Task: estimate the ML-DFT-r2SCAN result for Sr2Pt4Zn3As (P-4m2).
Answer: ε_2 at 3 eV excluding the intraband (Drude) term 9.2

Q: What does ML-DFT-r2SCAN give for In2CoZn6 (C2/m)?
A: The ε_2 at 3 eV excluding the intraband (Drude) term is 18.4.

Task: estimate the ML-DFT-r2SCAN result for Ni5VSc4 (P4/mmm).
Answer: ε_2 at 3 eV excluding the intraband (Drude) term 13.1

Task: estimate the ML-DFT-r2SCAN result for Ga12NiIn4 (Im-3m).
Answer: ε_2 at 3 eV excluding the intraband (Drude) term 10.4

Task: estimate the ML-DFT-r2SCAN result for Al2Ga2Mg7 (C2/m).
Answer: ε_2 at 3 eV excluding the intraband (Drude) term 6.35

Q: What does ML-r²SCAN+rVV10 give for PtAs4 (I4_1/a)?
A: The ε_2 at 3 eV excluding the intraband (Drude) term is 18.4.

Q: What does ML-DFT-r2SCAN give for Ir5Mg3P2 (P4/mbm)?
A: The ε_2 at 3 eV excluding the intraband (Drude) term is 11.3.

Q: What does ML-DFT-r2SCAN give for SrIr3Ru4O12 (P2/m)?
A: The ε_2 at 3 eV excluding the intraband (Drude) term is 6.81.

Task: estimate the ML-DFT-r2SCAN result for In2Ni6C (P4/mmm).
Answer: ε_2 at 3 eV excluding the intraband (Drude) term 8.9

Task: estimate the ML-DFT-r2SCAN result for Hf3Ni2CuIn3 (P-62m).
Answer: ε_2 at 3 eV excluding the intraband (Drude) term 16.8

Q: What does ML-DFT-r2SCAN give for ordered In3.5Ga0.5Ni2Pd (Cmmm)?
A: The ε_2 at 3 eV excluding the intraband (Drude) term is 13.0.

Q: What does ML-DFT-r2SCAN give for Sr3Li3Mg2In5Ni4 (P-3m1)?
A: The ε_2 at 3 eV excluding the intraband (Drude) term is 8.4.

Task: estimate the ML-DFT-r2SCAN result for Ga2Mn3Pd2 (C2/m).
Answer: ε_2 at 3 eV excluding the intraband (Drude) term 12.8

Task: estimate the ML-DFT-r2SCAN result for SmTmZr6 (P1).
Answer: ε_2 at 3 eV excluding the intraband (Drude) term 14.3

Q: What does ML-DFT-r2SCAN give for NiAuVTi (P4mm)?
A: The ε_2 at 3 eV excluding the intraband (Drude) term is 20.6.

Q: What does ML-DFT-r2SCAN give for Mo3Rh2Pt3 (Pmmm)?
A: The ε_2 at 3 eV excluding the intraband (Drude) term is 26.1.

Q: What does ML-r²SCAN+rVV10 give for Nb4ScTe8 (P6_3/mmc)?
A: The ε_2 at 3 eV excluding the intraband (Drude) term is 12.2.

Task: estimate the ML-DFT-r2SCAN result for Bi4Sc5 (R-3m).
Answer: ε_2 at 3 eV excluding the intraband (Drude) term 14.3

Q: What does ML-DFT-r2SCAN give for Zn5Ir2Hf (Immm)?
A: The ε_2 at 3 eV excluding the intraband (Drude) term is 13.5.

Q: What does ML-DFT-r2SCAN give for LaAu2InGa (P4/nmm)?
A: The ε_2 at 3 eV excluding the intraband (Drude) term is 9.5.

Task: estimate the ML-DFT-r2SCAN result for In3Zn4Al2Sc3 (I4/mmm).
Answer: ε_2 at 3 eV excluding the intraband (Drude) term 16.8

Q: What does ML-DFT-r2SCAN give for Pt3Ti2Si2 (R3m)?
A: The ε_2 at 3 eV excluding the intraband (Drude) term is 18.7.

Q: What does ML-DFT-r2SCAN give for ScMnNbTi (F-43m)?
A: The ε_2 at 3 eV excluding the intraband (Drude) term is 18.7.

Task: estimate the ML-DFT-r2SCAN result for Au5MgSc4 (P4/mmm).
Answer: ε_2 at 3 eV excluding the intraband (Drude) term 7.49

Q: What does ML-DFT-r2SCAN give for ordered Sc2Mg0.5Zn0.5Pd (R-3m)?
A: The ε_2 at 3 eV excluding the intraband (Drude) term is 8.4.

Task: estimate the ML-DFT-r2SCAN result for Ga11Zn16AlMg2 (R3m).
Answer: ε_2 at 3 eV excluding the intraband (Drude) term 9.9

Q: What does ML-DFT-r2SCAN give for Rh2Bi3Ni2In9Ca12 (P4/mmm)?
A: The ε_2 at 3 eV excluding the intraband (Drude) term is 10.1.

Q: What does ML-DFT-r2SCAN give for Tl2Hf (P6_3/mmc)?
A: The ε_2 at 3 eV excluding the intraband (Drude) term is 18.2.

Q: What does ML-DFT-r2SCAN give for W3Pt3Pd6FeNb2 (R3m)?
A: The ε_2 at 3 eV excluding the intraband (Drude) term is 22.9.

Task: estimate the ML-DFT-r2SCAN result for AlCr (P4/mmm).
Answer: ε_2 at 3 eV excluding the intraband (Drude) term 18.2

Q: What does ML-DFT-r2SCAN give for Hf10Sc8Bi2C15 (R-3m)?
A: The ε_2 at 3 eV excluding the intraband (Drude) term is 10.8.

Q: What does ML-DFT-r2SCAN give for MnNbB4 (P6/mmm)?
A: The ε_2 at 3 eV excluding the intraband (Drude) term is 13.1.